Crystal  Method  Remark  DC dielectric constant
glassy Se0.62Al0.35Sn0.03  ML-r2SCAN  a learned potential made the glass  10.0
glassy silicon hafnium calcium oxynitride (Si0.63Hf0.24Ca0.13O0.748N0.748)  ML-r2SCAN  a learned potential made the glass  11.1
glassy S0.61Sb0.27Ba0.08Te0.04  ML-r2SCAN  a learned potential made the glass  19.1
glassy Se0.54As0.33La0.13  ML-r2SCAN  a learned potential made the glass  15.9
glassy Te0.64W0.36  ML-r2SCAN  a learned potential made the glass  18.7
amorphous Ta42Zr35La17Ti6 oxide  ML-r2SCAN  a learned potential made the glass  21.8
amorphous Al75Zr14Mg11 oxide  ML-r2SCAN  a learned potential made the glass  10.7
glassy Te0.48Si0.25Ta0.17Al0.1Ox  ML-r2SCAN  a learned potential made the glass  12.9
glassy Ba0.57Te0.23Zr0.2Ox  ML-r2SCAN  a learned potential made the glass  14.6
amorphous Nb75Zr13Ge12 oxide  ML-r2SCAN  a learned potential made the glass  20.3
glassy hafnium aluminum oxynitride (Hf0.51Al0.49O1.602N0.102)  ML-r2SCAN  a learned potential made the glass  14.6
glassy Sn0.65Al0.2Si0.15Ox  ML-r2SCAN  a learned potential made the glass  11.9